Surrogate-model predictions

formula; functional; remark; interfacial work of separation [J/m2]
SrCuAs(0001) (P6₃/mmc) on top of PbS(111) (Fm3̄m); ML-estimated r2SCAN+rVV10; -; 2.05
Er(0001) (P6₃/mmc) on top of Ir₄Si₅(001) (P2₁/m); ML-estimated r2SCAN+rVV10; -; 4.2
SrGd₂O₄(001) (Pnma) on top of BeSiN₂(010) (Pna2₁); ML-estimated r2SCAN+rVV10; -; 2.11
MoO₂(010) (P2₁/c) on top of MnPt(101) (P4/mmm); ML-estimated r2SCAN+rVV10; -; 1.92
YNi₂(100) (Fd3̄m) on top of VN(100) (Fm3̄m); ML-estimated r2SCAN+rVV10; -; 2.46
Ag₂GeS₃(100) (Cmc2₁) on top of ZnSe(110) (F4̄3m); ML-estimated r2SCAN+rVV10; -; 0.29
Fe₄N(110) (Pm3̄m) on top of LaTaO₄(001) (P2₁/c); ML-estimated r2SCAN+rVV10; this method failed a lab check: work of separation; 1.51
NbN(100) (Fm3̄m) on top of LaPd₃(100) (Pm3̄m); ML-estimated r2SCAN+rVV10; -; 2.28
ZrPtGe(101) (Pnma) on top of CuAl(101̄) (C2/m); ML-estimated r2SCAN+rVV10; -; 3.22
F-43m ZnSe(100) on I41/a SrZnF4(001); ML-estimated r2SCAN+rVV10; -; 0.79
K(110)–Al-terminated Ti₃AlC₂(0001) interface; ML-estimated r2SCAN+rVV10; this method has passed no lab check, and failed one on pairs that react; 0.85
Ti₃O(0001) (P3̄1c) on top of Zr₂Ni(110) (I4/mcm); ML-estimated r2SCAN+rVV10; -; 4.12
Ir(110) (Fm3̄m) on top of InN(101̄0) (P6₃mc); ML-estimated r2SCAN+rVV10; this method failed a lab check: work of separation; 2.92
NbIr₃(110) (Pm3̄m) on top of MgAu(111) (Pm3̄m); ML-estimated r2SCAN+rVV10; -; 3.86
FeNi₃(110) (Pm3̄m) on top of BN(110) (F4̄3m); ML-estimated r2SCAN+rVV10; this method failed a lab check: work of separation; 2.58
Cmcm YSi(111) on Fm-3m Co2MnSi(111); ML-estimated r2SCAN+rVV10; -; 3.53